Surrogate-model predictions

* ZrB2 (0001) on TaC (100): ML-r2SCAN+rVV10 work of separation W_sep 3.8 J/m²
* Ti2GaN (0001) on CeO2 (111): ML-r2SCAN+rVV10 (remark: this method failed a lab check: work of separation) work of separation W_sep 3.8 J/m²
* Hf3Ge2 (110) on Ge2ON2 (100): ML-r2SCAN+rVV10 (remark: this method failed a lab check: work of separation) work of separation W_sep 4 J/m²
* Fm-3m Co2FeAl(110) on P4/nmm CaHBr(001): ML-r2SCAN+rVV10 (remark: this method failed a lab check: work of separation) work of separation W_sep 0.2 J/m²
* SrS2 (112) on FeSe2 (101): ML-r2SCAN+rVV10 work of separation W_sep 0.7 J/m²
* K (100) on Si (110): ML-r2SCAN+rVV10 (remark: this method failed a lab check: work of separation) work of separation W_sep 1.2 J/m²
* Pd (111) on a fluorite-structured NiSi2 (111) substrate: ML-r2SCAN+rVV10 (remark: this method has passed no lab check, and failed one on pairs that react) work of separation W_sep 4.2 J/m²
* InBi (001) on Y2Si2O7 (010): ML-r2SCAN+rVV10 (remark: this method failed a lab check: work of separation) work of separation W_sep 0.5 J/m²